Surrogate-model predictions for materials that may not exist.

At the ML-r²SCAN+rVV10 level, Sr8NiBi5Se5 (P-3m1) shows a plasma frequency of 2.34 eV.
At the ML-r2SCAN meta-GGA level, Zr4In2FePS9 (P-4) shows a plasma frequency of 0.89 eV.
According to ML-r2SCAN meta-GGA, MnFe3B8 (P21/c) has a plasma frequency of 1.92 eV.
According to ML-r2SCAN meta-GGA, CeMg5Ru2 (P42/ncm) has a plasma frequency of 2.94 eV.